{"formula": "rhombohedral SmSb3As2O11", "sg": "R3m", "xc": "ML-HSE06 hybrid DFT", "electronic part of the relative permittivity (εel)": 3.6}